# Machine-learning estimates for real and hypothetical materials (not first-principles results)

ML-r²SCAN shifted to the HSE06 gap with spin–orbit coupling predicts that Cs3BiF6 (P21/c) has an optical anisotropy Δn in the long-wavelength limit of 0.0047. ML-r²SCAN shifted to the HSE06 gap gives MnBi4Te2Se6 (No. 12) an optical anisotropy Δn in the long-wavelength limit of 0.52.